ML-HSE06 with spin–orbit coupling gives the junction between GaAs0.625Sb0.375 and In0.5Al0.5As grown on GaAs0.625Sb0.375(001) (remark: this method failed a lab check) a CBM of In0.5Al0.5As relative to GaAs0.625Sb0.375 of 0.10 eV.

ML-HSE06 with spin–orbit coupling gives the junction between In0.25Ga0.75N and In0.0625Al0.1875Ga0.75N grown on GaN(0001) (remark: this method failed a lab check) a CBM of In0.0625Al0.1875Ga0.75N relative to In0.25Ga0.75N of 0.71 eV.

ML-HSE06 with spin–orbit coupling predicts that the junction between In0.375Al0.5625Ga0.0625P and Cd0.125Mg0.875S0.9375Se0.0625 grown on InP(001) (remark: this method failed a lab check) has a CBM of Cd0.125Mg0.875S0.9375Se0.0625 relative to In0.375Al0.5625Ga0.0625P of 0.35 eV.

ML-HSE06 with spin–orbit coupling gives the junction between In0.75Al0.25As and Hg0.1875Cd0.8125Se grown on GaSb(110) (remark: this method failed a lab check) a CBM of Hg0.1875Cd0.8125Se relative to In0.75Al0.25As of -0.12 eV.

ML-HSE06 with spin–orbit coupling predicts that the junction between Si0.09375Ge0.90625 and In0.125Al0.25Ga0.625As grown on GaAs(001) (remark: this method failed a lab check) has a CBM of In0.125Al0.25Ga0.625As relative to Si0.09375Ge0.90625 of 0.07 eV.

ML-HSE06 with spin–orbit coupling gives the junction between In0.5625Al0.4375As0.4375P0.5625 and Zn0.375Mg0.625S0.5Se0.3125Te0.1875 grown on GaAs0.3125P0.6875(110) (remark: this method failed a lab check) a CBM of Zn0.375Mg0.625S0.5Se0.3125Te0.1875 relative to In0.5625Al0.4375As0.4375P0.5625 of 0.25 eV.

ML-HSE06 with spin–orbit coupling gives In0.5625Ga0.4375As/In0.3125Al0.25Ga0.4375As on In0.25Al0.75As(001) (remark: this method failed a lab check) a CBM of In0.3125Al0.25Ga0.4375As relative to In0.5625Ga0.4375As of 0.38 eV.

ML-HSE06 with spin–orbit coupling gives the junction between ZnS0.625Te0.375 and GaAs0.75P0.125Sb0.125 grown on Ge(110) (remark: this method failed a lab check) a CBM of GaAs0.75P0.125Sb0.125 relative to ZnS0.625Te0.375 of -0.12 eV.

ML-HSE06 with spin–orbit coupling predicts that the junction between GaSb and AlP grown on Al0.75Ga0.25P(001) (remark: this method failed a lab check) has a CBM of AlP relative to GaSb of -0.14 eV.

ML-HSE06 with spin–orbit coupling predicts that the junction between In0.375Al0.625P and In0.5Ga0.5As grown on InP(001) (remark: this method failed a lab check) has a CBM of In0.5Ga0.5As relative to In0.375Al0.625P of -0.52 eV.

ML-HSE06 with spin–orbit coupling predicts that the junction between GaAs0.1875P0.8125 and Al0.375Ga0.625As0.375P0.625 grown on GaP(001) (remark: this method failed a lab check) has a CBM of Al0.375Ga0.625As0.375P0.625 relative to GaAs0.1875P0.8125 of -0.23 eV.

ML-HSE06 with spin–orbit coupling predicts that the junction between In0.4375Al0.1875Ga0.375P and In0.3125Ga0.6875As0.3125P0.6875 grown on GaAs(001) (remark: this method failed a lab check) has a CBM of In0.3125Ga0.6875As0.3125P0.6875 relative to In0.4375Al0.1875Ga0.375P of -0.20 eV.

ML-HSE06 with spin–orbit coupling gives In0.25Al0.75N/Al0.5Ga0.5N on GaN(0001) (remark: this method failed a lab check) a CBM of Al0.5Ga0.5N relative to In0.25Al0.75N of 0.53 eV.

ML-HSE06 with spin–orbit coupling predicts that the junction between GaAs0.5625Sb0.4375 and Zn0.625Cd0.375S0.5Se0.5 grown on GaAs(001) (remark: this method failed a lab check) has a CBM of Zn0.625Cd0.375S0.5Se0.5 relative to GaAs0.5625Sb0.4375 of -0.33 eV.

ML-HSE06 with spin–orbit coupling gives the junction between CdSe and Al0.25Ga0.75Sb grown on InAs0.125Sb0.875(001) (remark: this method failed a lab check) a CBM of Al0.25Ga0.75Sb relative to CdSe of 0.56 eV.

ML-HSE06 with spin–orbit coupling gives the junction between Al0.0625Ga0.9375Sb and GaSb grown on Al0.6875Ga0.3125Sb(001) (remark: this method failed a lab check) a CBM of GaSb relative to Al0.0625Ga0.9375Sb of -0.02 eV.

ML-HSE06 with spin–orbit coupling gives AlSb/InAs0.9375P0.0625 on In0.75Al0.25Sb(001) (remark: this method failed a lab check) a CBM of InAs0.9375P0.0625 relative to AlSb of -1.40 eV.

ML-HSE06 with spin–orbit coupling predicts that the junction between InP and Hg0.0625Mg0.9375Se grown on In0.0625Ga0.9375Sb(001) (remark: this method failed a lab check) has a CBM of Hg0.0625Mg0.9375Se relative to InP of 0.67 eV.

ML-HSE06 with spin–orbit coupling gives the junction between InAs0.375P0.625 and In0.25Al0.75As grown on InP(001) (remark: this method failed a lab check) a CBM of In0.25Al0.75As relative to InAs0.375P0.625 of 0.70 eV.

ML-HSE06 with spin–orbit coupling predicts that the junction between Zn0.25Mg0.75S and In0.5Al0.5As grown on GaAs(001) (remark: this method failed a lab check) has a CBM of In0.5Al0.5As relative to Zn0.25Mg0.75S of -0.28 eV.

ML-HSE06 with spin–orbit coupling gives the junction between Zn0.875Cd0.125S0.625Te0.375 and In0.125Ga0.875As0.75P0.25 grown on GaAs(001) (remark: this method failed a lab check) a CBM of In0.125Ga0.875As0.75P0.25 relative to Zn0.875Cd0.125S0.625Te0.375 of -0.18 eV.

ML-HSE06 with spin–orbit coupling gives the junction between In0.4375Ga0.5625P and In0.0625Al0.125Ga0.8125As grown on Ge(001) (remark: this method failed a lab check) a CBM of In0.0625Al0.125Ga0.8125As relative to In0.4375Ga0.5625P of -0.18 eV.

ML-HSE06 with spin–orbit coupling gives the junction between Si0.75Ge0.25 and Al0.25Ga0.75As0.5625Sb0.4375 grown on Si0.75Ge0.25(001) (remark: this method failed a lab check) a CBM of Al0.25Ga0.75As0.5625Sb0.4375 relative to Si0.75Ge0.25 of 0.36 eV.

ML-HSE06 with spin–orbit coupling predicts that the junction between In0.625Ga0.375As0.8125P0.1875 and In0.4375Al0.125Ga0.4375As grown on InP(110) (remark: this method failed a lab check) has a CBM of In0.4375Al0.125Ga0.4375As relative to In0.625Ga0.375As0.8125P0.1875 of 0.10 eV.